Machine-learning estimates, not calculations

{"formula": "tetragonal TaP(101) covered by hexagonal WC(11-20)", "xc": "ML-estimated r²SCAN+rVV10", "work of interfacial separation [J m⁻²]": 3.81}